# Estimates from a network trained on simulations (not first-principles results)

ML-r2SCAN+rVV10 with HSE06 band edges predicts that the interface between Ni(001) and LaInO3(100) has an n-type SBH of 1.42 eV. ML-r2SCAN+rVV10 with HSE06 band edges predicts that the interface between TiAl(101) and Ta2O5(100) has an n-type SBH of 0.71 eV. ML-r2SCAN+rVV10 with HSE06 band edges predicts that Zn(0001) on NaF(110) (rock salt structure) has an n-type SBH of 3.15 eV. ML-r2SCAN+rVV10 with HSE06 band edges predicts that Cr(110) on BeAl2O4(100) (olivine structure) has an n-type SBH of 4.49 eV. ML-r2SCAN+rVV10 with HSE06 band edges predicts that the interface between Ni(111) and MgSiN2(100) has an n-type SBH of 3.30 eV. ML-r2SCAN+rVV10 with HSE06 band edges predicts that the interface between Bi(0001) and BaF2(110) has an n-type SBH of 4.61 eV. ML-r2SCAN+rVV10 with HSE06 band edges predicts that the interface between Mg(0001) and Sc2Si2O7(110) has an n-type SBH of 1.16 eV. ML-r2SCAN+rVV10 with HSE06 band edges gives the interface between CuAu(101) and KTaO3(110) an n-type SBH of -0.17 eV.